Estimates, from a fitted model

compound | ML-estimated volume per atom V₀ [Å³]
Re₂Sm₃N₉ | 13.44
H₅BeC₄SO₃Cl₃ | 14.03
Ti6HCl11 | 20.8
Cs2Hf4S9 | 27.1
ZnGd₂H₄S₂O₁₂ | 10.60
Bi₃OsSm (space group No. 57) | 26.2
V₃LiSe₂O₁₂ | 12.67
IrNiTaO₆ (space group No. 163) | 10.72
MnPbF₅ | 14.19
TaSb₃ | 23.6
Ru2Fe2PbO9 (space group P4/mmm) | 11.70
Pt₈Sr (space group No. 139) | 16.49
InZn₂SbS₅ | 22.5
CeAl0.95Ga0.05Ge | 22.6
NiAsH24C8N7F6 | 9.01
VGeSbO₆ | 10.85